Approximate values: calculated results with some random noise added.

For a system consisting of Se in place of Ge or Si at the interface of Ge on Si(111) (1.95×10¹⁴ per cm²), the approximate HSE06 hybrid DFT energy change on moving the impurity from bulk germanium to the interface is -0.10 eV.
The E_bind (Fermi level at the conduction band minimum, positive if bound) that approximate HSE06 hybrid DFT assigns to interstitial oxygen neighboring aluminum substituting for yttrium (Oᵢ–Al_Y) in bixbyite Y₂O₃ is -0.23 eV.
Turning to tetragonal NbRu(101) deposited on cubic Ca₃PN(100) (remark: this method failed a lab check: a barrier's change between two metals on one substrate), the approximate r²SCAN+rVV10 with HSE06 band edges p-type SBH amounts to 0.76 eV.
If you need the E_bind (neutral pair from neutral constituents, positive if bound) for tin substituting for gallium neighboring beryllium substituting for gallium (Sn_Ga–Be_Ga) in beta-Ga₂O₃, approximate HSE06 hybrid DFT gives about 3.86 eV.
Q: What is the approximate r2SCAN meta-GGA ΔE_seg (InP bulk → interface) for Zn in place of Al or In at the interface of In0.5Al0.5As on InP(001) (1.43×10¹⁴ per cm²)? A: about -0.17 eV.
The predicted metastable (2+/+) double donor level below the conduction band for In on Hf's site next to Sr on Hf's site in monoclinic HfO2 (P21/c) (remark: the host may rearrange around In_Hf–Sr_Hf(+2)), using approximate HSE06 hybrid DFT, is 5.30 eV.
For the AlAs/GaAs(001) heterojunction, the conduction band lineup (AlAs measured from GaAs) at the approximate HSE06 hybrid DFT level of theory is about 0.2 eV.
Within approximate HSE06 hybrid DFT, the E_bind (neutral pair from neutral constituents, positive if bound) for sulfur substituting for oxygen neighboring aluminum substituting for hafnium (S_O–Al_Hf) in monoclinic HfO₂ (P2₁/c, monoclinic) (remark: a level of Al_Hf–S_O may be missing) comes to about 2.47 eV.
For reference, the approximate PBE0 E_bind (Va_O⁺ + Va_Si⁴⁻ -> (Va_O-Va_Si)³⁻, positive if bound) for a vacancy of O next to a vacancy of Si in HfSiO4 (I41/amd) (remark: v_O–v_Si can rearrange into a lower defect; v_Si(-4) may not be converged; v_Si can rearrange into a lower defect) is 3.5 eV.
The approximate r2SCAN meta-GGA upper bound to the energy barrier for migration in three dimensions for Bᵢ migration in HfO₂ (P2₁/c, monoclinic, monoclinic, +3 charge state) is about 3.7 eV.
Applied to substitutional Se on Si site 5, coordinated by 6 Ti and 2 Si, on the film side of the interface between Si and amorphous Ti₀.₅₀Si₀.₅₀ (wide sample 4), approximate r²SCAN (VASP, relaxed, force limit: 0.01) gives the electron barrier height shift as about 0.01 eV.
The valence band lineup (bottom layer measured from the top layer) for 1L-W₀.₅Mo₀.₅Te₂/1L-MoS₂ (remark: this method failed a lab check: barrier for holes), according to approximate r²SCAN+rVV10 with HSE06 band edges, is about -1.0 eV.
The short answer is that the approximate HSE06 hybrid DFT migration barrier within the (0 0 1) plane for Taᵢ migration in ZnO (+5 charge state) (remark: In r2SCAN a form with the displaced host atom further from the guest, or the host further rearranged, lies up to 0.8 eV below the lowest compact form) is about 1.4 eV.
Entry for CdBr2 on PtSe2: approximate r²SCAN+rVV10 with HSE06 band edges conduction band lineup (top layer measured from the bottom layer) = 0.52 eV.
According to approximate r²SCAN (VASP, relaxed), the electron barrier height shift for In for Si in plane 2 (site 3, with 4 Si as neighbours) at a contact of amorphous Zr0.50Si0.50 on Si, sample 1 equals 0.18 eV.
What does approximate r2SCAN meta-GGA give for the activation energy of diffusion of vacancy-mediated rhenium diffusion on the tungsten sublattice in W (remark: The final single points moved r2SCAN's barrier by +0.27 eV, so it depends on the k-points, or on which electronic state a run finds)? 6.02 eV.
